CaScNi2Ge6 in Pnn2 / ML-r2SCAN / estimated energy band gap 0.00 eV
RbUInReBr4Cl4 in Cmcm / ML-r2SCAN+rVV10 / estimated energy band gap 0.83 eV